Values estimated by a neural network for materials that may not exist (not first-principles results):

Cd<sub>8</sub>Te<sub>5</sub>Ir<sub>3</sub>S<sub>6</sub> in R-3m by ML-hybrid DFT (HSE06) → estimated band gap 0.00 eV